Estimated by a model fitted to DFT

{"compound": "BN", "system": "Ge interstitial [+1], hexagonal", "method": "ML-r2SCAN", "rate-limiting migration barrier [eV]": 0.26}
{"compound": "wurtzite AlN", "system": "Fe_Al-Y_Al complex", "method": "surrogate HSE06", "binding energy for E_F pinned at mid-gap [eV]": 0.09}
{"compound": "rutile SnO2", "space_group": "P42/mnm", "system": "Ca-on-Sn substitution and N at a site normally held by O on neighbouring sites", "method": "ML-predicted HSE06", "binding energy (positive if they attract) (between neutral defects) [eV]": 1.64}
{"compound": "fluorite CaF2", "system": "substitutional C on the F sublattice paired with Li replacing a Ca atom", "method": "ML-estimated HSE06", "remark": "shallow levels aren't counted", "transition level above valence band (-2/-3) [eV]": 7.34}